crystal	symmetry	system	theory	remark	result
Fm-3m Ni(111) on Fm-3m CaF2(110)	-	-	ML-r2SCAN+rVV10	this method failed a lab check	interfacial work of separation 0.7 J m⁻²
Zr5Ge4	P63/mcm	(10-10) surface	ML-r2SCAN	-	E_surf 1.7 J m⁻²
R-3m barium hexafluorogermanate (01-12)/F-43m aluminum phosphide (110) heterojunction	-	-	ML-r2SCAN+rVV10 with HSE06 band edges	-	valence band offset ΔEv (positive if lower in AlP) -5.6 eV
Zr22.7Si10.7O66.7 glass	-	-	ML-r2SCAN+rVV10	a learned potential made the glass	formation energy E_f -3.4 eV/atom
In0.375Ga0.625As0.375P0.625/AlAsP (62.5% P) heterojunction, strained to In0.3125Al0.6875P (001)	-	-	ML-HSE06 with spin–orbit coupling	this method failed a lab check	conduction band offset ΔEc (positive if lower in In0.375Ga0.625As0.375P0.625) -0.2 eV
NiCO3	P63cm, hexagonal	neutral O vacancy (V_O), oxygen-rich environment	ML-r2SCAN	-	formation energy E_f 4.5 eV
amorphous Fe67B10Ta23	-	-	ML-r2SCAN	a learned potential made the glass; the modulus is about 15% above a fully relaxed glass's	Young's modulus E 159 GPa
interface between strontium and β-Ga2O3(100)	-	-	ML-r2SCAN	-	interface energy -5.1 J m⁻²